# Approximate values from a learned model for possibly hypothetical materials (not simulated directly)

When the (01-1) surface of CdAs4O11 (P-1) is calculated with ML-r²SCAN, the mean in-plane tensile surface stress is 0.52 N/m.
When a (001)-oriented surface of Pd₂Zn (No. 139) is calculated with ML-r²SCAN, the mean in-plane tensile surface stress is 1.20 N/m.
We ran ML-r²SCAN on a (001)-oriented surface of ZrPtGe (No. 62) and found that its mean in-plane tensile surface stress is 2.30 N/m.
We ran ML-r²SCAN+rVV10 on a (001)-oriented surface of BeSi₃As₂ (No. 115) and found that its mean in-plane tensile surface stress is 0.90 N/m.
We ran ML-r²SCAN on a (010)-oriented surface of Na₆YbAu₂F₁₈ (No. 21) and found that its mean in-plane tensile surface stress is 0.10 N/m.
We ran ML-r²SCAN+rVV10 on the (10-10) surface of Y10Ge3Te3 (P-62m) and found that its mean in-plane tensile surface stress is 1.35 N/m.
When a (150)-oriented surface of InAsSe₃ (No. 36) is calculated with ML-r²SCAN+rVV10, the mean in-plane tensile surface stress is 0.17 N/m.
We ran ML-r²SCAN+rVV10 on a (101)-oriented surface of BaMnSbF (No. 129) and found that its mean in-plane tensile surface stress is 0.11 N/m.
We ran ML-r²SCAN on a (100)-oriented surface of Hf₄CSe₃ (No. 221) and found that its mean in-plane tensile surface stress is 2.49 N/m.
We ran ML-r²SCAN on a (001)-oriented surface of Ca₂WRuO₆ (No. 139) and found that its mean in-plane tensile surface stress is 0.55 N/m.
When a (110)-oriented surface of Ta₂Pd₃S₈ (No. 55) is calculated with ML-r²SCAN, the mean in-plane tensile surface stress is 0.03 N/m.
When a (012)-oriented surface of Sc₄ThS₂ (No. 63) is calculated with ML-r²SCAN, the mean in-plane tensile surface stress is 1.07 N/m.
When a (013)-oriented surface of AlCoF₆ (No. 62) is calculated with ML-r²SCAN+U, the mean in-plane tensile surface stress is 0.11 N/m.
We ran ML-r²SCAN on a (110)-oriented surface of aluminum niobate (No. 60) and found that its mean in-plane tensile surface stress is -0.86 N/m.
When a (001)-oriented surface of Al₂C₃N₅ (No. 63) is calculated with ML-r²SCAN, the mean in-plane tensile surface stress is 1.16 N/m.
We ran ML-r²SCAN on a (110)-oriented surface of Ca₃Ir₄Sb₄ (No. 217) and found that its mean in-plane tensile surface stress is 0.86 N/m.